All values below are estimates from a machine-learned model of what the named method would give, not calculations or measurements. Some random noise has been added.

The estimated HSE06 hybrid DFT value of the total binding energy (fully separated minus clustered, neutral charge states throughout) for the SnTe3V complex in diamond-cubic Ge is 7.5 eV.
Estimated r2SCAN meta-GGA relaxed work of separation for an overlayer of Au(111) on Ti-terminated aluminium diboride-type TiB<sub>2</sub>(0001) with Zr at a dose of 1.8e14 cm^-2 at the buried interface (remark: not checked against measurements): about 4.15 J/m2.
Estimated HSE06 hybrid DFT predicts the binding energy E_b (neutral defects, energy cost of separating the pair) for the O vacancy paired with an Al-for-Ce substitution in ceria (CeO2) (Fm-3m, No. 225) to be 1.04 eV.
Result for Br on O's site next to Fe on Al's site in theta-Al2O3 (C2/m), estimated HSE06 hybrid DFT level, binding energy for neutral defects (positive means attraction): about 2.01 eV.
Here the separation energy per unit area (after relaxation, impurity kept on the side that minimizes the energy) for RuAl(110) deposited over O at 9.0 atoms per nm² on Hf-terminated orthorhombic perovskite-type SrHfO<sub>3</sub>(101) (remark: not checked against measurements) is given by estimated r2SCAN meta-GGA as about 1.0 J/m2.
The entry for substitutional C at an interface site in the NbAu<sub>2</sub>/Si(111) stack (remark: an idealized interface) records the estimated r2SCAN meta-GGA interface segregation energy (referenced to the dopant inside the semiconductor, negative if the best interface site attracts it) as -0.1 eV.
Turning to the Nb<sub>i</sub>–Ca<sub>Ge</sub> pair in zinc-blende SiGe (an ordered alloy), the estimated HSE06 hybrid DFT pair binding energy (neutral pair from neutral constituents, isolated defects minus complex) amounts to 2.4 eV.
Density functional theory with estimated HSE06 hybrid DFT puts the binding energy (positive if they attract) (between neutral defects) for a Na atom occupying a Zn lattice site next to a Mn interstitial in zinc blende ZnS (No. 216) at 3.47 eV.
Within the estimated r2SCAN+rVV10 approximation, the work of adhesion (energy per area to part the interface into relaxed surfaces, leaving the impurity where the energy is lower) for TiN(001) on TiO2-terminated cubic perovskite-type SrTiO<sub>3</sub>(001) with O at 10.5 atoms per nm² trapped beneath the film (remark: this method failed a lab check: a work of adhesion's change between two substrates) takes the value 1.7 J/m2.
In the case of V_Si-Ga_Si in sinoite (Si₂N₂O), the binding energy (energy released on pairing) for neutral pair from neutral constituents from estimated HSE06 hybrid DFT is about 2.6 eV.
Result for Re(0001) on molybdenum disilicide-type MoSi<sub>2</sub>(001) with Zr at 0.45 monolayer coverage trapped beneath the film (remark: not checked against measurements), estimated r2SCAN meta-GGA level, work of separation (relaxed, with the impurity staying on whichever surface gives the lower energy): about 3.0 J/m2.
In estimated r2SCAN meta-GGA, the segregation energy (final minus initial energy as the dopant leaves the semiconductor interior for the best interface site) associated with one Zr atom in an interstitial position in the interfacial region of In (body-centred tetragonal)/Si(111) (remark: an idealized interface) is about -2.3 eV.
Our estimated HSE06 hybrid DFT estimate of the interstitial-to-cluster binding energy for Fe at an interstitial site attached to the vacancy-dopant cluster P2V in diamond cubic Si (No. 227) (remark: all defects neutral) is 3.6 eV.
We consider a single Se atom replacing Si at the interface that Si(111) forms with Au (fcc) (remark: an idealized interface), for which the estimated r2SCAN meta-GGA interfacial dopant segregation energy is -1.7 eV.
As for a nearest-neighbor Nb_i–Ta_i pair in diamond-cubic Ge (Fd-3m, no. 227), the binding energy (positive if they attract) (between neutral defects) with estimated HSE06 hybrid DFT comes out at 1.8 eV.
[estimated HSE06 hybrid DFT] The binding energy Eb (neutral pair from neutral constituents, energy released on pairing) for the Mn interstitial neighboring Sn incorporated on the Si sublattice (Mn_i–Sn_Si) in zinc-blende SiGe (F-43m, an ordered alloy) is 0.0 eV.
For the ScAl<sub>3</sub>/Si(110) heterointerface hosting a single F interstitial (remark: an idealized interface), we find the estimated r2SCAN meta-GGA segregation energy to be -2.3 eV.
Note that the estimated HSE06 hybrid DFT trapping energy (energy released when the neutral cluster binds one more neutral interstitial) for silicon-I containing Zn at an interstitial site attached to the S4V cluster is about 1.1 eV.
